Surrogate-model predictions

{"compound": "Hf0.5Zr0.5O2 in hafnia's polar orthorhombic form, with Hf and Zr in alternate (001) planes", "system": "P on the O sublattice directly beside Na occupying one Zr site", "method": "surrogate HSE06", "charge-conserving binding energy for Na_Zr(-3) + P_O(+1) → Na_Zr–P_O(-2) [eV]": 1.21}
{"compound": "silicon", "system": "P_Si-Fe_i pair", "method": "estimated HSE06", "binding energy with the Fermi level at the conduction band's bottom [eV]": 0.01}